Estimates for ideal, clean interfaces

Calculations on P63/mmc Mg(10-10) on Pnma Ca2Sn(001) with ML-predicted r2SCAN+rVV10 (remark: this method failed a lab check: work of separation) yield a work of separation of 1.05 J/m².
With ML-predicted r2SCAN+rVV10, we obtain for a Pa-3 PdAs2(100)/Fm-3m NaCl(100) stack (remark: this method failed a lab check: work of separation) a work of separation of 0.28 J/m².
With ML-predicted r2SCAN+rVV10, we obtain for Pnma Cr3C(010) on Cmcm DyCl3(010) (remark: this method failed a lab check: work of separation) a work of separation of 1.25 J/m².
Calculations on Pm-3m ScPt3(100) on P63/mmc Lu(0001) with ML-predicted r2SCAN+rVV10 yield a work of separation of 5.14 J/m².
With ML-predicted r2SCAN+rVV10, we obtain for a P6_3/mmc MnSb(10-10)/P-4m2 AlInP2(001) [zincblende (100)] stack (remark: this method failed a lab check: work of separation) a work of separation of 1.12 J/m².
Calculations on a Fm-3m CoSi2(110)/F-43m BN(110) stack with ML-predicted r2SCAN+rVV10 (remark: this method failed a lab check: work of separation) yield a work of separation of 1.39 J/m².
With ML-predicted r2SCAN+rVV10, we obtain for a Fddd RuGa2(010)/R-3 ZnPdF6(0001) stack a work of separation of 3.47 J/m².
With ML-predicted r2SCAN+rVV10, we obtain for a Pnma Cr3C(011)/Pm-3n Nb3Sn(100) stack a work of separation of 4.54 J/m².
With ML-predicted r2SCAN+rVV10, we obtain for a Fm-3m Au(111)/Pnma Sr3GeO(100) stack (remark: this method failed a lab check: work of separation) a work of separation of 1.57 J/m².
Calculations on a Fm-3m Cu(110)/P6_3/mmc PdTe(0001) stack with ML-predicted r2SCAN+rVV10 yield a work of separation of 2.83 J/m².
Calculations on Fm-3m CaO(100) on P42/mnm ZnF2(101) with ML-predicted r2SCAN+rVV10 yield a work of separation of 0.81 J/m².
Calculations on a P4_2/mnm TaO2(110)/P-6m2 TaN(10-11) stack with ML-predicted r2SCAN+rVV10 yield a work of separation of 2.95 J/m².
With ML-predicted r2SCAN+rVV10, we obtain for V(110) in contact with Ga-ended Ti2GaC(0001) (211 MAX type) (remark: this method has passed no lab check, and failed one on pairs that react) a work of separation of 4.05 J/m².
With ML-predicted r2SCAN+rVV10, we obtain for a Pm-3m MgAg(111)/Fm-3m Li2Se(111) stack (remark: this method failed a lab check: work of separation) a work of separation of 0.64 J/m².
Calculations on Au(001) in contact with SiO2(001) (α-cristobalite structure) with ML-predicted r2SCAN+rVV10 (remark: this method failed a lab check: a work of adhesion's change between two substrates) yield a work of separation of 1.21 J/m².
Calculations on a Pm-3m SrHg(100)/P6_3mc ZnS(10-10) [4H polytype] stack with ML-predicted r2SCAN+rVV10 (remark: this method failed a lab check: work of separation) yield a work of separation of 1.46 J/m².